junction between Ge and Al₀.₂₅Ga₀.₇₅As₀.₆₂₅P₀.₃₇₅ on a (001) Si₀.₀₃Ge₀.₉₇ substrate | ML-HSE06 + spin-orbit coupling (remark: this method failed a lab check) | valence band lineup (Ge measured from Al₀.₂₅Ga₀.₇₅As₀.₆₂₅P₀.₃₇₅): 0.8 eV
tetragonal LiTlSe₂ in I-42d, (1 1 0) facet | ML-r2SCAN meta-GGA | ionization potential: 6.0 eV
orthorhombic Sc₄ZrNi₅ in Pmn2₁, (1 0 1) facet | ML-r2SCAN meta-GGA | r²SCAN adsorption energy of H: -1.0 eV
TiNi12Zn3 in Im-3m, (110) surface | ML-RPBE | Ead of N using RPBE: -0.7 eV